Compound & Symmetry & Case & Theory & Remark & Result \\
\hline
non-crystalline aluminum silicon oxynitride (Si/(Al+Si) = 0.37, N/(N+O) = 0.39) & - & - & an ML model of a learned potential & - & specific mass 2.88 g cm⁻³ \\
monolayer BiOI/Rh (100) & - & - & ML-r2SCAN+rVV10 with HSE06 band edges & this method failed a lab check & n-type barrier height -0.39 eV \\
AuZn(001) surface & P2$_1$/c & - & ML-r²SCAN & - & WF 4.57 eV \\
P & Cmce & dilute Sn impurity & ML-r2SCAN+rVV10 & - & E$_{sol}$ relative to the pure solute element 0.92 eV \\
Ba$_2$Zn$_2$SiP$_2$O$_3$ & C2/m & - & ML-HSE06 & - & high-frequency dielectric constant 5.41 \\
LaPd$_3$ on a GaN (0001) substrate & - & - & ML-r²SCAN & - & interface energy E$_{int}$ 1.18 J m-2 \\
amorphous ZrN$_{0.36}$O$_{1.45}$ on a GaN substrate & - & - & ML-r2SCAN with hybrid band edges & a learned potential made the glass; this method failed a lab check & electron tunneling barrier 0.81 eV \\
CaSnV$_2$O$_8$ & C2/c & vanadium vacancy defect, in the growth that favours it most & ML-r2SCAN with HSE06 band edges & further charges may be stable & ΔH$_f$ (E$_F$ = E$_{VBM}$ + E$_g$/2) 6.06 eV \\
Pb4Zr2Ta2O13 & P1 & (010) surface & ML-r²SCAN & - & surface energy σ 1.01 J m-2 \\
Mg$_2$La$_3$Cr$_3$Ti$_2$O$_{15}$ & Cmmm & - & ML-r2SCAN+U & - & average electron effective mass 2.8 m₀ \\
Si15H18N2O3 & P-1 & - & ML-r2SCAN+rVV10 & - & average electron effective mass 2.9 m₀ \\
Ba$_2$CrTaS$_6$ & R$\bar{3}$m & - & ML-r²SCAN & - & shear modulus G 30.3 GPa \\